Machine-learning estimates, not calculations

Calculations on vacancy-assisted diffusion of substitutional sulfur on selenium sites in cubic zinc selenide (ZnSe) (F-43m) (zinc-blende, charge state +2) with ML-predicted DFT (r2SCAN) yield a migration barrier of 1.53 eV.
With surrogate DFT (r2SCAN), we obtain for iodine hopping between interstitial positions in cubic boron arsenide (BAs) (F-43m) (zinc-blende, charge state +1) a migration barrier of 1.93 eV.